Estimates, from a fitted model

# ML-estimated ionization energy [eV]; ML-estimated highest phonon frequency [cm^-1]; ML-estimated heat of formation [eV/atom]; ML-estimated isotropic shear modulus [gigapascals]
Ca2.75Er1.25Bi3 is 4.02, 190, -1.0, 26.5